crystal; symmetry; system; theory; remark; result
La5O2NS4; C2/m; C on N's site, in the growth that favours it most; ML-r2SCAN with HSE06 band edges; further charges may be stable; formation energy with the Fermi level at midgap 1.67 eV
tetragonal Cd2GeSiP4; I-4, tetragonal; phosphorus-site oxygen, at the allowed chemical potentials that minimize its formation energy; ML-r2SCAN with HSE06 band edges; further charges may be stable; formation energy with the Fermi level at midgap 2.24 eV
monoclinic Bi2Cr3O12; P21/c, monoclinic; oxygen-site nitrogen; an ML model of the study of a defect (r2SCAN, against HSE06's band edges, with one trapped carrier's self-interaction removed); further charges may be stable; defect formation enthalpy at mid-gap E_F under the growth conditions most favourable to the defect 3.87 eV
tetragonal CdSiAs2; I-42d, tetragonal; arsenic self-interstitial, at the allowed chemical potentials that minimize its formation energy; ML-r2SCAN with HSE06 band edges; further charges may be stable; formation energy with the Fermi level at midgap 2.84 eV
half-Heusler HfNiPb; -; missing lead atom, at the allowed chemical potentials that minimize its formation energy; ML-r2SCAN with HSE06 band edges; further charges may be stable; formation energy with the Fermi level at midgap 4.16 eV
monoclinic La2ScGaO6; P21/c, monoclinic; scandium-on-lanthanum antisite, at the allowed chemical potentials that minimize its formation energy; ML-r2SCAN with HSE06 band edges; further charges may be stable; formation energy with the Fermi level at midgap 1.51 eV
orthorhombic PtGeSe; Pca21, orthorhombic; selenium-site phosphorus, at the allowed chemical potentials that minimize its formation energy; ML-r2SCAN with HSE06 band edges; further charges may be stable; formation energy with the Fermi level at midgap 0.62 eV
KIn3As2Se2; P-4m2; F on Se's site, in the growth that favours it most; ML-r2SCAN with HSE06 band edges; further charges may be stable; formation energy with the Fermi level at midgap 0.81 eV
Ca4P2O; I4/mmm; O vacancy, in the growth that favours it most; ML-r2SCAN+rVV10 with HSE06 band edges; further charges may be stable; formation energy with the Fermi level at midgap 0.09 eV
rhombohedral K3Ag3As2; R-3m, rhombohedral; potassium-site strontium, at the allowed chemical potentials that minimize its formation energy; ML-r2SCAN+rVV10 with HSE06 band edges; further charges may be stable; formation energy with the Fermi level at midgap 0.48 eV
tetragonal Cu2GaBS4; I-4, tetragonal; gallium-site indium, at the allowed chemical potentials that minimize its formation energy; ML-r2SCAN with HSE06 band edges; further charges may be stable; formation energy with the Fermi level at midgap 0.31 eV
monoclinic LaInGeS4; P21, monoclinic; indium-site magnesium, at the allowed chemical potentials that minimize its formation energy; ML-r2SCAN+rVV10 with HSE06 band edges; further charges may be stable; formation energy with the Fermi level at midgap 1.07 eV
monoclinic Rb2Sb4S7; P21/c, monoclinic; hydrogen interstitial; an ML model of the study of a defect (r2SCAN, against HSE06's band edges); further charges may be stable; defect formation enthalpy at mid-gap E_F under the growth conditions most favourable to the defect 0.94 eV
Ag2Ga2SeS3; C2; As on Se's site, in the growth that favours it most; ML-r2SCAN with HSE06 band edges; further charges may be stable; formation energy with the Fermi level at midgap 0.90 eV
tetragonal RbIn5Se8; P-42m, tetragonal; selenium self-interstitial, at the allowed chemical potentials that minimize its formation energy; ML-r2SCAN+rVV10 with HSE06 band edges; further charges may be stable; formation energy with the Fermi level at midgap 0.92 eV
rhombohedral AgBiSe2; R-3m, rhombohedral; bismuth-site thulium, at the allowed chemical potentials that minimize its formation energy; ML-r2SCAN with HSE06 band edges; further charges may be stable; formation energy with the Fermi level at midgap 0.25 eV